| Formula | Functional | Remark | Work per unit area to separate the interface into two free surfaces [J m-2] |
|---|---|---|---|
| P6322 Ni3N(10-11) on R-3 MgPdF6(0001) | ML-r²SCAN+rVV10 | this method failed a lab check | 3.21 |
| P3121 Te(10-10) on F-43m BeTe(110) | ML-r²SCAN+rVV10 | this method failed a lab check | 0.20 |
| Cu6Sn5 (100) on a Ru (10-11) substrate | ML-r²SCAN+rVV10 | this method failed a lab check | 3.55 |
| Ba5Sb4 (001) on a CaS (100) substrate | ML-r²SCAN+rVV10 | this method failed a lab check | 0.44 |
| HoRh (100) on a MgGeAs2 (100) substrate | ML-r²SCAN+rVV10 | this method failed a lab check | 3.18 |
| Rb2PtC2 (11-20) on a TiSi (001) substrate, lattice match 4 | ML-r²SCAN+rVV10 | this method failed a lab check | 1.11 |
| ZrGeTe4 (010) on a NdN (100) substrate | ML-r²SCAN+rVV10 | this method failed a lab check | 0.52 |
| Fm-3m Rb2TeCl6(100) on Fd-3m Ca2Ta2O7(110) | ML-r²SCAN+rVV10 | this method failed a lab check | 0.41 |
| RbTbS2 (10-14) on an InGaP2 (100) [zincblende (110)] substrate | ML-r²SCAN+rVV10 | this method failed a lab check | 0.66 |
| Co2Al9 (101) on a ZrSe3 (001) substrate | ML-r²SCAN+rVV10 | this method failed a lab check | 1.42 |
| Ag3Sn (100) on a SrCuAs (0001) substrate | ML-r²SCAN+rVV10 | this method failed a lab check | 1.08 |
| MnAl (201) on a SnO (001) substrate | ML-r²SCAN+rVV10 | this method failed a lab check | 0.99 |
| Cu (100) on a CdSnP2 (110) substrate, lattice match 3 | ML-r²SCAN+rVV10 | this method failed a lab check | 1.94 |
| In (101) on a GaP (110) substrate, lattice match 2 | ML-r²SCAN+rVV10 | this method failed a lab check | 0.85 |
| Im-3m Na(100) on P63/mmc MoTe2(0001) | ML-r²SCAN+rVV10 | this method failed a lab check | 0.54 |
| CeO2 (110) on a TlInSe2 (100) substrate | ML-r²SCAN+rVV10 | this method failed a lab check | 0.40 |
| Fm-3m CaO(100) on Im-3m Fe(100) | ML-r²SCAN+rVV10 | this method failed a lab check | 1.15 |
| TiAlN2 (001) [rock salt (100)] on a KHgF3 (100) substrate | ML-r²SCAN+rVV10 | this method failed a lab check | 3.89 |
| OsAl2 (001) on a Sc2O3 (100) substrate, lattice match 3 | ML-r²SCAN+rVV10 | this method failed a lab check | 1.74 |
| Mo (110) on a SrZn2As2 (10-11) substrate | ML-r²SCAN+rVV10 | this method failed a lab check | 1.87 |
| HfB12 (110) on a SnTe (100) substrate | ML-r²SCAN+rVV10 | this method failed a lab check | 1.49 |
| Mg2Ge (111) on a La2BiO2 (103) substrate, lattice match 2 | ML-r²SCAN+rVV10 | this method failed a lab check | 0.97 |
| C2/m As2Te3(001) on Pnma Co2Si(001) | ML-r²SCAN+rVV10 | this method failed a lab check | 2.04 |
| BaTe (100) on a GaAs (110) substrate | ML-r²SCAN+rVV10 | this method failed a lab check | 0.32 |